Machine-learning estimates, not calculations

Ti2InN(10-10) [P6_3/mmc] covered by Cr3Si(110) [Pm-3n] / ML-estimated r²SCAN+rVV10 / work per unit area to separate the interface into two free surfaces: 3.5 J/m^2
KBr(110) [Fm-3m] covered by MoTe2(0001) [P6_3/mmc] / ML-estimated r²SCAN+rVV10 / work per unit area to separate the interface into two free surfaces: 0.22 J/m^2
Zn(10-10) [P6_3/mmc] covered by V5Si3(101) [I4/mcm] / ML-estimated r²SCAN+rVV10 / work per unit area to separate the interface into two free surfaces: 2.9 J/m^2
SrZnO2(001) [Pnma] covered by LaB6(111) [Pm-3m] / ML-estimated r²SCAN+rVV10 (remark: this method failed a lab check: work of separation) / work per unit area to separate the interface into two free surfaces: 1.36 J/m^2
CuBSe2(103) [I-42d] covered by Nb3B4(001) [Immm] / ML-estimated r²SCAN+rVV10 (remark: this method failed a lab check: work of separation) / work per unit area to separate the interface into two free surfaces: 2.42 J/m^2
Au(110) [Fm-3m] covered by Ta2C(01-11) [P-3m1] / ML-estimated r²SCAN+rVV10 / work per unit area to separate the interface into two free surfaces: 3.03 J/m^2
SrZn2P2(0001) [P-3m1] covered by BaB2O4(11-20) [R3c] / ML-estimated r²SCAN+rVV10 / work per unit area to separate the interface into two free surfaces: 0.74 J/m^2
CrSb(0001) [P6_3/mmc] covered by MoGe2(101) [Pnma] / ML-estimated r²SCAN+rVV10 / work per unit area to separate the interface into two free surfaces: 2.47 J/m^2
Cr5B3(112) [I4/mcm] covered by SrSn(001) [Cmcm] / ML-estimated r²SCAN+rVV10 / work per unit area to separate the interface into two free surfaces: 2.21 J/m^2
CuInTe2(103) [I-42d] covered by MoS2(0001) [R3m] / ML-estimated r²SCAN+rVV10 / work per unit area to separate the interface into two free surfaces: 0.19 J/m^2
SrCaGe(001) [Pnma] covered by Hf(10-11) [P6_3/mmc] / ML-estimated r²SCAN+rVV10 (remark: this method failed a lab check: work of separation) / work per unit area to separate the interface into two free surfaces: 1.71 J/m^2
Ti5Al2C3(0001) [R-3m] covered by Cu3Ge(001) [Pmmn] / ML-estimated r²SCAN+rVV10 / work per unit area to separate the interface into two free surfaces: 4.02 J/m^2
YCo5(11-21) [P6/mmm] covered by Pt(111) [Fm-3m] / ML-estimated r²SCAN+rVV10 / work per unit area to separate the interface into two free surfaces: 4.43 J/m^2
SrMg(100) [Pm-3m] covered by RuAl(100) [Pm-3m] / ML-estimated r²SCAN+rVV10 / work per unit area to separate the interface into two free surfaces: 3.51 J/m^2
TiH2(101) [I4/mmm] covered by RuB2(110) [Pmmn] / ML-estimated r²SCAN+rVV10 / work per unit area to separate the interface into two free surfaces: 3.15 J/m^2
Nb-terminated NbB2(0001) covered by Ag(001) / ML-estimated r²SCAN+rVV10 (remark: this method has passed no lab check, and failed one on pairs that react) / reversible work per unit area to separate the interface into two free surfaces: 3.22 J/m^2
Bi2O2Se(103) [I4/mmm] covered by TiRu(110) [Pm-3m] / ML-estimated r²SCAN+rVV10 (remark: this method failed a lab check: work of separation) / work per unit area to separate the interface into two free surfaces: 2.92 J/m^2
Fe2O3(0001) [R-3c] covered by La(0001) [P6_3/mmc] / ML-estimated r²SCAN+rVV10 (remark: this method failed a lab check: work of separation) / work per unit area to separate the interface into two free surfaces: 3.06 J/m^2
GaGeTe(0001) [R-3m] covered by FeSe2(010) [Pnnm] / ML-estimated r²SCAN+rVV10 / work per unit area to separate the interface into two free surfaces: 0.31 J/m^2
I41/a CaZnF4(001) on P-43m Cu3VS4(100) / ML-estimated r²SCAN+rVV10 / work per unit area to separate the interface into two free surfaces: 0.66 J/m^2
Nb2C(100) [Pnma] covered by Zr5Te4(110) [I4/m] / ML-estimated r²SCAN+rVV10 / work per unit area to separate the interface into two free surfaces: 2.21 J/m^2
Sr2B2O5(101) [P2_1/c] covered by SiO2(10-10) [P3_221] / ML-estimated r²SCAN+rVV10 / work per unit area to separate the interface into two free surfaces: 0.95 J/m^2
P63/mmc Co(10-10) on P21/m HfTe3(001) / ML-estimated r²SCAN+rVV10 / work per unit area to separate the interface into two free surfaces: 1.35 J/m^2
Nb3Pt(111) [Pm-3n] covered by Li(111) [Im-3m] / ML-estimated r²SCAN+rVV10 / work per unit area to separate the interface into two free surfaces: 2.51 J/m^2
ZrSiO4(110) [I4_1/amd] covered by Mo3B2(100) [P4/mbm] / ML-estimated r²SCAN+rVV10 (remark: this method failed a lab check: work of separation) / work per unit area to separate the interface into two free surfaces: 1.41 J/m^2
MoO2(100) covered by CuZn(110) / ML-estimated r²SCAN+rVV10 (remark: this method has passed no lab check, and failed one on pairs that react) / reversible work per unit area to separate the interface into two free surfaces: 1.39 J/m^2
Fm-3m Rh(100) on I4/mcm Mo2B(101) / ML-estimated r²SCAN+rVV10 / work per unit area to separate the interface into two free surfaces: 5.76 J/m^2
P6222 NbSi2(0001) on Pnnm CaCl2(010) / ML-estimated r²SCAN+rVV10 (remark: this method failed a lab check: work of separation) / work per unit area to separate the interface into two free surfaces: 0.8 J/m^2
SiO2(001) [I-42d] covered by CdAs2O6(10-10) [P-31m] / ML-estimated r²SCAN+rVV10 / work per unit area to separate the interface into two free surfaces: 2.82 J/m^2
Im-3m Nb(110) on P3221 SiO2(10-10) / ML-estimated r²SCAN+rVV10 (remark: this method failed a lab check: work of separation) / work per unit area to separate the interface into two free surfaces: 3.36 J/m^2
Ba4As2O(101) [I4/mmm] covered by BaTe3(100) [P-42_1m] / ML-estimated r²SCAN+rVV10 / work per unit area to separate the interface into two free surfaces: 0.92 J/m^2
F-43m SiC(110) on Fm-3m SnTe(111) / ML-estimated r²SCAN+rVV10 / work per unit area to separate the interface into two free surfaces: 1.22 J/m^2